Estimated by a model fitted to DFT

compound	symmetry	system	functional	result
sapphire (Al₂O₃)	-	C interstitial defect adjacent to a Ni interstitial defect (Cᵢ–Niᵢ)	ML-estimated hybrid DFT (HSE06)	complex binding energy for neutral defects (positive means attraction) 1.6 eV
4H-SiC	P6₃mc	S incorporated on the C sublattice adjacent to Se incorporated on the Si sublattice (S_C–Se_Si)	ML-estimated hybrid DFT (HSE06)	complex binding energy for S_C²⁺ + Se_Si²⁺ -> (S_C-Se_Si)⁴⁺ (positive means attraction) -2.37 eV
wurtzite AlN	P6₃mc	Sc incorporated on the Al sublattice adjacent to Ta incorporated on the Al sublattice (Sc_Al–Ta_Al)	ML-hybrid DFT (HSE06)	complex binding energy for Sc_Al⁰ + Ta_Al⁰ -> (Sc_Al-Ta_Al)⁰ (positive means attraction) 0.42 eV
HfO₂	Pca2₁	Ta incorporated on the Hf sublattice adjacent to Ti incorporated on the Hf sublattice (Ta_Hf–Ti_Hf)	ML-predicted hybrid DFT (HSE06)	complex binding energy for Ta_Hf⁺ + Ti_Hf²⁺ -> (Ta_Hf-Ti_Hf)³⁺ (positive means attraction) -0.09 eV